Estimates for ideal, clean interfaces

ML-r²SCAN+rVV10 run on Th(111) [Fm3̄m]/Pd(111) [Fm3̄m] finished: work of separation = 4.75 J/m²
ML-r²SCAN+rVV10 run on I-42d SiO2(001) on C2/c LiTa3O8(010) finished: work of separation = 2.01 J/m²
ML-r²SCAN+rVV10 run on NbIr(101) [P4/mmm]/Ni₃P(101) [I4̄] finished: work of separation = 4.05 J/m²
ML-r²SCAN+rVV10 run on Ni₃P(110) [I4̄]/CdSe(100) [F4̄3m] (remark: this method failed a lab check: work of separation) finished: work of separation = 1.01 J/m²
ML-r²SCAN+rVV10 run on Fe(110) [Im3̄m]/Mo₅Ge₃(110) [I4/mcm] finished: work of separation = 4.18 J/m²
ML-r²SCAN+rVV10 run on TaB(001) [Cmcm]/Ag₃Sn(021) [Pmmn] finished: work of separation = 2.63 J/m²
ML-r²SCAN+rVV10 run on P63/mmc Sr(0001) on Fm-3m Ni(100) finished: work of separation = 2.5 J/m²
ML-r²SCAN+rVV10 run on Ce(111) on WO2(100) (tugarinovite structure) (remark: this method has passed no lab check, and failed one on pairs that react) finished: work of separation = 2.62 J/m²
ML-r²SCAN+rVV10 run on Rh₂P(111) [Fm3̄m]/VB(001) [Cmcm] finished: work of separation = 3.76 J/m²
ML-r²SCAN+rVV10 run on Ti₂GaN(0001) [P6₃/mmc]/MgAl₂C₂(0001) [P3̄m1] (remark: this method failed a lab check: work of separation) finished: work of separation = 3.02 J/m²
ML-r²SCAN+rVV10 run on Cs(110) [Im3̄m]/ZnTe(100) [F4̄3m] (remark: this method failed a lab check: work of separation) finished: work of separation = 0.73 J/m²
ML-r²SCAN+rVV10 run on LaZn₅(0001) [P6/mmm]/Ti₂GaC(0001) [P6₃/mmc] finished: work of separation = 4.18 J/m²
ML-r²SCAN+rVV10 run on Fm-3m LuS(100) on I4/mmm TiGa3(001) finished: work of separation = 2.48 J/m²
ML-r²SCAN+rVV10 run on I41md NbP(101) on R-3m PtCoO2(11-20) finished: work of separation = 2.79 J/m²
ML-r²SCAN+rVV10 run on Pt(110) [Fm3̄m]/Sc₂C(0001) [P3̄m1] finished: work of separation = 5.17 J/m²
ML-r²SCAN+rVV10 run on Imm2 Cu2SnTe3(010) on Fm-3m Ag(110) finished: work of separation = 0.99 J/m²